ML estimates for real and hypothetical materials (not first-principles results).

Hf₃GeB₄ [R-3m]
functional: ML-r2SCAN
ε″ (interband, 0.5 eV): 43

Al₂Rh₄MnMg [P4/mmm]
functional: ML-r2SCAN
ε″ (interband, 0.5 eV): 45

Y₄CNSn₂ [P2/m]
functional: ML-r2SCAN
ε″ (interband, 0.5 eV): 24

Te₃VSe₄ [P-43m]
functional: ML-r2SCAN+rVV10
ε″ (interband, 0.5 eV): 14

Ga₂In₄Y₃ [C2/m]
functional: ML-r2SCAN
ε″ (interband, 0.5 eV): 36

Ir₇Zr₄Si₆ [Im-3m]
functional: ML-r2SCAN
ε″ (interband, 0.5 eV): 8

Zr₈P₈Ru₇Rh [Fddd]
functional: ML-r2SCAN
ε″ (interband, 0.5 eV): 52

YMg5 [Cmmm]
functional: ML-r2SCAN
ε″ (interband, 0.5 eV): 79

Mg₂Ra₃As₄ [C2/m]
functional: ML-r2SCAN+rVV10
ε″ (interband, 0.5 eV): 0.8

V₄SmB [P6/mmm]
functional: ML-r2SCAN
ε″ (interband, 0.5 eV): 69

Hf3PSe2 [P-3m1]
functional: ML-r2SCAN+rVV10
ε″ (interband, 0.5 eV): 65

ordered Mg₀.₅Zn₀.₅Au₃ [P4/mmm]
functional: ML-r2SCAN
ε″ (interband, 0.5 eV): 73

CrMnIrZn [F-43m]
functional: ML-r2SCAN
ε″ (interband, 0.5 eV): 35

SiMo [I4₁/amd]
functional: ML-r2SCAN
ε″ (interband, 0.5 eV): 39

La2PdIn2 [C2/m]
functional: ML-r2SCAN
ε″ (interband, 0.5 eV): 64

Rh4CaMn3 [Pm]
functional: ML-r2SCAN
ε″ (interband, 0.5 eV): 71

Al₂Li₆Mg [P4₂/mnm]
functional: ML-r2SCAN
ε″ (interband, 0.5 eV): 54

LaMgSi2 [Cmcm]
functional: ML-r2SCAN
ε″ (interband, 0.5 eV): 46

Sc4MoPdCu2 [R-3m]
functional: ML-r2SCAN
ε″ (interband, 0.5 eV): 83

Sn₂InMn₃ [P6/mmm]
functional: ML-r2SCAN
ε″ (interband, 0.5 eV): 54

Ga₂Pd₄Ca₃ [C2/m]
functional: ML-r2SCAN
ε″ (interband, 0.5 eV): 80

Ir₃MgSc₂ [P-3m1]
functional: ML-r2SCAN
ε″ (interband, 0.5 eV): 32

BaCa2SiO [P4/mmm]
functional: ML-r2SCAN+rVV10
ε″ (interband, 0.5 eV): 9

Ni₃Mo₂P [R-3m]
functional: ML-r2SCAN
ε″ (interband, 0.5 eV): 85